ML estimates for real and hypothetical materials (not simulated directly)

Bi₄Mn₃GdO₁₂ in #5 by ML-r2SCAN+U shifted to the HSE06 gap => direct absorption at 589 nm 0.9 per μm
HfCuH₆C₁₂O₂ in #14 by ML-r2SCAN+rVV10 shifted to the HSE06 gap => direct absorption at 589 nm 0.1 per μm